# Machine-learning estimates for known or invented materials

We ran ML-r²SCAN on CaZrMoO6 (#149) (temperature: 300) and found that its isotope-pure κ_ph at T = 300 K, averaged over directions (BTE, r2SCAN) is 2.9 W/(m·K).
When a Fe substitutional on Mg in Ag2MgSiS4 (#7) is calculated with ML-DD-RSH-CAM (remark: further charges may be stable), the (0/+) charge transition level above the VBM is 0.9 eV.
We ran ML-r²SCAN+rVV10 on amorphous Y2O3/BaO-doped La2O3 (11.5 mol% Y2O3 and 7.7 mol% BaO) (remark: a learned potential made the glass) and found that its density (d) is 6.0 g/cm³.
When a-Se84Sb8Sn8 is calculated with ML-r²SCAN (remark: a learned potential made the glass), the static dielectric constant is 12.
When RbEr2CuTe2S2 (#2) is calculated with ML-r²SCAN, the formation enthalpy is -1.6 eV per atom.
We ran ML-r²SCAN+rVV10 on a neutral Ti monovacancy in TiSe2 (#164) (μ_Ti at the Ti-rich limit) and found that its ΔE_f is 5.8 eV.
When C in the Co matrix (T = 800 K) is calculated with ML-r²SCAN, the free energy of solute segregation to grain boundaries is -0.7 eV.
When the Sr2Au2Bi (010) surface (#71) is calculated with ML-RPBE, the H adsorption energy (RPBE) is 0.0 eV.
When a neutral Y monovacancy in YTi3N5 (#8) (μ_Y at the Y-rich limit) is calculated with ML-r²SCAN, the ΔE_f is 7.1 eV.
We ran ML-r²SCAN on La2PdScO6 (#12) and found that its high-frequency dielectric constant ε_∞ (r2SCAN) is 5.8.
We ran ML-r²SCAN on amorphous W77B17Ni6 (remark: a learned potential made the glass) and found that its formation energy is 0.2 eV per atom.
We ran ML-r²SCAN on UNbN2 (#166) and found that its formation enthalpy is -1.4 eV per atom.
We ran ML-r²SCAN on Sc2Ru2In (#71) and found that its formation enthalpy is -0.4 eV per atom.
We ran ML-DD-RSH-CAM on a Cl substitutional on O in AgVO3·H2O (#62) (remark: further charges may be stable) and found that its (0/+) charge transition level above the VBM is 1.7 eV.
We ran ML-r²SCAN on the Sc5VB8O2 (001) surface (#10) and found that its surface energy σ is 2.0 J/m2.
We ran ML-r²SCAN on Sc7Al7Te38Pd7W (#164) (remark: without LO-TO splitting) and found that its highest phonon wavenumber at q = 0 (without LO–TO splitting) is 364 cm^-1.